To the reader: each result here is what a machine-learned model estimates the named functional would give, not a calculation or measurement. Some random noise has been added.

Evaluating the separation energy per unit area (after relaxation, impurity kept on the side that minimizes the energy) for an interface holding an amount of Cr equivalent to 0.91 ML between Ag(001) and Al-ended Ti₂AlC(0001) (211 MAX type) (remark: not checked against measurements) with surrogate DFT-r2SCAN gives 1.9 J/m^2.
Property: work of adhesion (energy per area to part the interface into relaxed surfaces, leaving the impurity where the energy is lower); system: Ru(0001) on LiF(001) (rock salt type) with 6.9e14 Si atoms per square centimetre between them (remark: not checked against measurements); surrogate DFT-r2SCAN value: 0.07 J/m^2.
Applied to the Sn(100)/Al-ended V₂AlC(0001) (211 MAX type) interface with an amount of Mg equivalent to 1.00 ML (remark: not checked against measurements), surrogate DFT-r2SCAN gives the relaxed work of adhesion as about 1.2 J/m^2.
The surrogate r2SCAN+rVV10 relaxed adhesion energy (work per area to split the interface, minimized over which surface keeps the impurity) for the Ag(001)/SiO₂(0001) (quartz structure) interface with 1.2e15 C atoms per square centimetre (remark: this method failed a lab check: a work of adhesion's change between two substrates) is 0.22 J/m^2.
Estimated relaxed interfacial work of separation for a layer of Cr(110) on a substrate of SrF₂(111) (fluorite type) with F at a dose of 1.4e15 cm^-2 sandwiched between them (remark: this method failed a lab check: a work of adhesion's change between two substrates) (surrogate r2SCAN+rVV10): 0.6 J/m^2.
Evaluating the relaxed interfacial work of separation for the interface between CuAu(101) and LaAlO₃(101̄0) (rhombohedral perovskite type) containing N at a dose of 2.1e14 cm^-2 (remark: this method failed a lab check: a work of adhesion's change between two substrates) with surrogate r2SCAN+rVV10 gives 1.0 J/m^2.
The surrogate DFT-r2SCAN data give the work of separation for an overlayer of Pb(001) on Si-ended Mo₃Si(110) (A15 type) with 6.9 Mg atoms per square nanometre at the buried interface (remark: not checked against measurements) as 1.2 J/m^2.
Our surrogate DFT-r2SCAN estimate of the relaxed work of separation (cost per unit area of detaching the film, with the impurity on the more favourable face) for the Cu(001)/MoB(112) (α-MoB type) interface after the addition of Mg at a coverage of 0.62 ML (remark: not checked against measurements) is 2.3 J/m^2.
Estimated relaxed separation work for Au(001) bonded to PtCoO₂(011̄2) (delafossite type) with 1.3e15 B atoms per square centimetre in between (remark: this method has passed no lab check, and failed one on pairs that react) (surrogate r2SCAN+rVV10): 1.87 J/m^2.
Next is Nb(110) on Mo₂C(111) (ζ-Fe2N type) with 1.3e15 atoms/cm² of N where the two meet (remark: not checked against measurements), where surrogate DFT-r2SCAN puts the relaxed adhesion energy (work per area to split the interface, minimized over which surface keeps the impurity) at 1.14 J/m^2.
When TiN(001) on Zr-ended ZrB₂(0001) (aluminium diboride type) with 13.5 S atoms per square nanometre trapped beneath the film (remark: this method has passed no lab check, and failed one on pairs that react) is treated with surrogate r2SCAN+rVV10, the impurity-modified work of separation is 1.00 J/m^2.
According to surrogate r2SCAN+rVV10, the relaxed film-substrate work of separation for the CuPd(110)/YF₃(001) (β-YF3 type) interface with 10.3 C atoms per square nanometre (remark: this method failed a lab check: a work of adhesion's change between two substrates) equals 0.5 J/m^2.
The surrogate r2SCAN+rVV10 separation energy per unit area (after relaxation, impurity kept on the side that minimizes the energy) for the Pd(111)/SiO₂(101) (α-cristobalite structure) interface after the addition of 9.8 atoms of O per square nanometre (remark: this method failed a lab check: a work of adhesion's change between two substrates) is 0.4 J/m^2.
For Be(0001)/Mo-ended MoB₂(0001) (rhombohedral MoB₂ type) with 1/2 ML of C between film and substrate (remark: not checked against measurements), the relaxed interfacial work of separation at the surrogate DFT-r2SCAN level of theory is 3.99 J/m^2.
Checked the surrogate r2SCAN+rVV10 relaxed work of adhesion for the Ta(110)/Al₂O₃(100) (β-gallia structure) interface with N impurities at 6.1e14 cm⁻² (remark: this method failed a lab check: a work of adhesion's change between two substrates) and got 0.80 J/m^2.
For an overlayer of Ta(110) on TiN(110) (rock salt type) with 3.4e14 atoms/cm² of Cl at the buried interface (remark: this method has passed no lab check, and failed one on pairs that react), the relaxed separation work (lower of the values for leaving the impurity on the film or on the substrate) at the surrogate r2SCAN+rVV10 level of theory is about 1.8 J/m^2.
Method: surrogate r2SCAN+rVV10; property: relaxed work of separation; structure: the W(110)/Hf-ended SrHfO₃(101) (orthorhombic perovskite type) interface after the addition of B at an areal density of 10.5 nm^-2 (remark: this method failed a lab check: a work of adhesion's change between two substrates); value: 1.66 J/m^2.
When Au(001) deposited over 3/4 ML of O on IrO₂(110) (rutile type) (remark: not checked against measurements) is treated with surrogate DFT-r2SCAN, the relaxed work of adhesion is about 1.3 J/m^2.
